Estimates, from a fitted model

For each compound: ML-estimated bandgap [eV]; ML-estimated bulk modulus [GPa]; ML-estimated Youngs modulus [GPa]; ML-estimated relative permittivity
Ti0.2Cr1.8HgSe4: 0.65, 76, 66, 18.2
EuMn3As4O13: 2.43, 83, 95, 9.9
O3YbZn: 3.34, 162, 159, 18.0
Cu2MnSnS0.82Se3.18: 1.32, 59, 55, 12.3
K0.3Li2.7N: 2.06, 40.9, 64, 9.4
Rb2SeBr6: 2.05, 16.1, 19.9, 8.7
K0.7Li0.3CaAs: 1.50, 32.9, 49.1, 14.0
Li2O4SnSr: 4.47, 87, 124, 11.0
CdSe5Sr4: 2.80, 47.7, 64, 11.3
holmium(III) selenide (Ho2Se3): 2.01, 60, 73, 15.3
K1.6Cs0.4Sn2S5: 2.29, 20.4, 29.6, 10.6
DyMgPO (R-3m): 2.29, 103, 159, 16.5
GaGeNaO4: 5.13, 57, 65, 6.8
Ag2HgGeSe4: 0.95, 47.0, 38.6, 14.8
Br9Fe2Sb: 1.93, 11.5, 16.4, 6.0
Ce10S27Y9: 1.28, 80, 89, 19.6